Task: estimate the ML-r²SCAN result for tetragonal calcium rhodium antimonide (CaRh₄Sb₆) (space group No. 121).
Answer: B0 113 GPa